Estimates, from a fitted model

ML-estimated atomic volume Ω [Å³ per atom]
CuCl0.98F0.02 19.94
Cu2Y2GeO7 12.14
FeNa3Si2 (No. 14) 21.8
SnK4P2S8 26.7
Si2SbH18C6Br2N 12.47
MnCoF6 12.02
Bi6Cd3Se10I (No. 62) 27.9
NiCe6 30.7
Pr3Ni 28.7
Y2Mg2Ge4H2CO16 11.45
SbNb2C6Cl7O6 21.5
Cu4Pr2Ge5 17.64
W2Y5O12 13.09
Ge0.06Pb0.94CuSe2O6 14.87
FeSrTe2O6 15.57
HoNaSiO4 12.78
Ni2LaRbH7 11.12
Eu3Sr3RbSi6O20 14.02
Al2CuGd4O10 12.20
In3Ca7Sb2 30.8
Zn3N2O8 11.88
SnH5C5Cl3 (P21/m) 15.40
Cu7Ba2As4 18.60
PbTe0.8Se0.2 32.3